Estimates, from a fitted model

Columns: ML-estimated volume per atom [Å³/atom]; ML-estimated θ_D [K]; ML-estimated melting point [K]; ML-estimated enthalpy of formation [eV/atom]
BiCa: 32 170 1332 -0.88
NdO19P7 (P-6c2): 13.4 440 1071 -2.57
Mn2O9Pb3Tb: 13.1 320 1453 -1.96
B5CuO7S5Ti2: 13.6 490 1239 -1.88
La2Pt: 29 160 1430 -0.86
BaHgPS3: 26 180 1095 -1.11
Ge6Pt7Yb4: 17.9 190 1575 -0.92
PrCuSi3: 17.6 420 1387 -0.51